BeAu2SiSe3S (P1), evaluated at temperature T = 300 K by ML-r2SCAN+rVV10 → ω at 90% κph accumulation 108 cm-1
rubidium magnesium chloride (RbMgCl3) (Pnma), evaluated at temperature T = 300 K by ML-r2SCAN+rVV10 → ω at 50% κph accumulation 45.8 cm-1
Ca2MgCu3Sn4 (P-4m2) by ML-r²SCAN → mean imaginary part of the interband dielectric function from 800 to 2500 nm 22.8
RhMnTe4 (P4/nmm) by ML-r2SCAN+rVV10 → atomic volume 25.3 Å³/atom
MoTaV4 (F-43m) by ML-r²SCAN → interband ε2 at 0.75 eV 42.3
Ca3B4In2 (C2/m) by ML-r²SCAN → interband ε2 at 3 eV 7.9
Be4Zn3B12 (Pm-3n) by ML-r²SCAN → ρ 3.54 g/cc
ordered Cs2.25K2Rb0.75CeF9 (P3m1) by ML-HSE → predicted band-gap energy (incl. SOC) 4.69 eV